## Cs2Os3Ni3 (P6_3/mcm, no. 193)
ML-r2SCAN+rVV10 results
estimated E_g: 0.00 eV

## Tl2Ac2Ti3O10 (I4/mmm)
ML-r2SCAN+rVV10 results
estimated E_g: 1.86 eV

## SmPtSn (Pnma)
ML-r2SCAN results
remark: 4f levels left out
estimated E_g: 0.00 eV

## CaPuZrScTe4 (P4/mmm, no. 123)
ML-r2SCAN results
estimated E_g: 0.00 eV

## GeSi7N8 (P63mc)
ML-r2SCAN results
estimated E_g: 2.71 eV

## CoNi4Zn3 (P4/mmm)
ML-r2SCAN results
estimated E_g: 0.00 eV

## ordered ZnTe0.8S0.2 (I-4, no. 82)
ML-r2SCAN results
estimated E_g: 1.81 eV

## Cu4O (Pma2, no. 28)
ML-r2SCAN results
estimated E_g: 0.00 eV